Nd₃Sb₅O₁₂(100) [I4̄3m, No. 217] by ML-r²SCAN (remark: 4f levels left out) → IP 4.94 eV
Cs₂KGaF₆(210) [Fm3̄m, No. 225] by ML-r2SCAN+rVV10 → IP 6.88 eV
Sb₂SSe₂(401) [C2/m, No. 12] by ML-r2SCAN+rVV10 → IP 5.38 eV
Tm₂GdAl₃O₉(311̄) [C2/c, No. 15] by ML-r²SCAN (remark: 4f levels left out) → IP 6.41 eV
KBaNbSe₄(103̄) [P2₁/m, No. 11] by ML-r2SCAN+rVV10 → IP 5.19 eV
KNi2TiO3(AsO4) [R-3], (0001) surface by ML-r2SCAN+U+rVV10 → IP 4.66 eV
Na₂HoBiTe₄(111) [P2/m, No. 10] by ML-r2SCAN+rVV10 (remark: 4f levels left out) → IP 5.08 eV
Sr₈S(S₂)₇(001) [C2/m, No. 12] by ML-r²SCAN → IP 5.00 eV
barium aluminum oxide(13̄0) [P1, No. 1] by ML-r2SCAN+rVV10 → IP 5.07 eV
Zn₇SnSb₄Cl₆(100) [P2₁3, No. 198] by ML-r2SCAN+rVV10 → IP 5.67 eV
C₁₆H₁₃ClINO(001) [P1̄, No. 2] by ML-r2SCAN+rVV10 → IP 5.38 eV
GaOF(0001) [R3̄m, No. 166] by ML-r2SCAN+rVV10 → IP 9.09 eV
copper monochloride(110) [F4̄3m, No. 216] by ML-r²SCAN → IP 5.17 eV
Co₂RuPb₆W₃O₁₈(101) [I4̄, No. 82] by ML-r2SCAN+rVV10 → IP 4.09 eV
K₂Ba₃Sr₃Zn₂B₆N₁₂(011̄2) [R3̄m, No. 166] by ML-r²SCAN → IP 2.75 eV
Lu₂TiO₅(110) [Cmcm, No. 63] by ML-r²SCAN → IP 6.00 eV
BaBeAs₂O₇(010) [P1̄, No. 2] by ML-r²SCAN → IP 7.37 eV
Ag₃InHfO₅(100) [Cc, No. 9] by ML-r²SCAN → IP 5.50 eV
Ca₃Fe₄S₉(111̄) [P1, No. 1] by ML-r²SCAN → IP 5.61 eV
trisilicon tetranitride(011̄8) [R3̄m, No. 166] by ML-PBEsol → IP 5.69 eV
Ag2ZnSiSe4 [Pc], (010) surface by ML-r²SCAN → IP 5.87 eV
Cs₁₂Sr₆P₃H₁₀Au₅(103) [I4̄2m, No. 121] by ML-r2SCAN+rVV10 → IP 2.18 eV
K2Mg7Sn2P8 [P-4m2], (001) surface by ML-r2SCAN+rVV10 → IP 2.22 eV
Na5TaWS8 [P-4], (101) surface by ML-r²SCAN → IP 5.18 eV